PdTa on a-ZrO₂ by ML-r2SCAN (remark: a learned potential made the glass; this method failed a lab check) => EWF 4.10 eV
Ni₃W on a-HfO₂ by ML-r2SCAN (remark: a learned potential made the glass; this method failed a lab check) => EWF 4.22 eV
RhNi on a-HfO₂, with 2 O/nm² at the interface by ML-r2SCAN (remark: a learned potential made the glass; this method failed a lab check) => EWF 4.90 eV
BePd on a-ZrO₂, with 2 O/nm² at the interface by ML-r2SCAN (remark: a learned potential made the glass; this method failed a lab check) => EWF 4.05 eV